All results below come from a machine-learned surrogate that estimates what the named method would give; none is a calculation or measurement. Some random noise has been added.

For a complex of the Al_i defect and one Br atom in place of a host N atom at nearest-neighbour separation in β-Si3N4, ML-estimated HSE06 gives the pair binding energy (neutral charge states, negative if unbound) as 0.4 eV.
For reference, the ML-estimated HSE06 binding energy (separated minus paired, all defects neutral) for the first-neighbour pair formed by a vacant O site and Re occupying one Sn site in litharge-type SnO is 1.4 eV.
Estimated pair dissociation energy (energy needed to split the neutral pair into isolated neutral defects) for fluorite CaF2 containing the Te_F substitutional defect and the Sb_Ca substitutional defect as nearest neighbours (ML-estimated HSE06): 4.7 eV.
For reference, the ML-estimated HSE06 neutral-pair binding energy for BeO with the Hf interstitial sitting right next to one Mg atom in place of a host Be atom is 0.4 eV.
The ML-estimated HSE06 result for the neutral binding energy (referenced to the two isolated neutral defects, positive if pairing is favoured) of a complex of the Cl_i defect and Re substituting for Mo at nearest-neighbour separation in bulk 2H-MoS2 is 0.36 eV.
Evaluating the neutral-pair binding energy for the nearest-neighbour configuration of Sn on the Ti sublattice and the Ti vacancy in SrTiO3 (I4/mcm) with ML-estimated HSE06 gives 0.13 eV.
According to ML-estimated HSE06, the binding energy (cost of moving the two defects far apart, all species neutral) for Nb on the Al sublattice directly beside the Br-on-O substitution in α-Al2O3 equals -0.9 eV.
Note on a complex of the Ag_i defect and As occupying one B site at nearest-neighbour separation in cubic BN: association energy (energy released on pairing, with all species neutral) with ML-estimated HSE06 is 1.6 eV.
Our ML-estimated HSE06 estimate of the pair binding strength (energy by which the neutral pair lies below its separate neutral constituents) for Mg substituting for Si with a single Li interstitial as its nearest neighbour in SiO2 (P3221) is about 6.81 eV.
The ML-estimated HSE06 data give the pair binding energy (neutral charge states, negative if unbound) for substitutional H on the N site immediately neighbouring an extra Co atom between lattice sites in cubic BN as 7.37 eV.
Density functional theory with ML-estimated HSE06 puts the pair binding energy (neutral charge states, negative if unbound) for substitutional vanadium and one Cd atom in place of a host C atom in adjacent positions in the diamond lattice at 5.5 eV.
According to ML-estimated HSE06, the pair binding energy (energy of the isolated neutral defects minus that of the neutral pair) for one Y atom in place of a host Ga atom with a vacancy on the Ga sublattice as its nearest neighbour in GaP equals about 1.12 eV.
The defect binding energy (pair and separate parts all uncharged, positive means bound) for the nearest-neighbour configuration of the Na-on-Cu substitution and substitutional H on the O site in cuprite Cu2O, according to ML-estimated HSE06, is about 0.09 eV.
Using ML-estimated HSE06, we find that the defect-defect binding energy for the Zr interstitial directly beside an interstitial Sc atom in InP (remark: all defects neutral) is 0.7 eV.
Result for a single Cl atom replacing O directly beside Ru on the Ge sublattice in rutile GeO2 (remark: all defects neutral), ML-estimated HSE06 level, binding energy: 3.3 eV.
For rutile TiO2 containing an extra Ni atom between lattice sites and an extra Cu atom between lattice sites as nearest neighbours, ML-estimated HSE06 gives the association energy (energy released on pairing, with all species neutral) as 0.1 eV.
If ML-estimated HSE06 is used for the 1NN complex of the Sc_i defect with Mg substituting for Hf in HfSiO4 (I41/amd), the resulting association energy (energy released on pairing, with all species neutral) is 8.3 eV.
